These calculated values have been blurred a little, so none is exact

| Compound | Symmetry | Case | Method | Remark | Barrier to migration in the [0 0 1] direction [eV] |
|---|---|---|---|---|---|
| GeO2 | P42/mnm | W migration by the interstitial mechanism, rutile, charge +6 | approximate HSE06 | r2SCAN's barrier changed by -0.87 eV from the smaller supercell to the larger, so it may not be converged in the cell's size; In r2SCAN a form with the displaced host atom further from the guest, or the host further rearranged, lies up to 0.9 eV below the lowest compact form | 1.95 |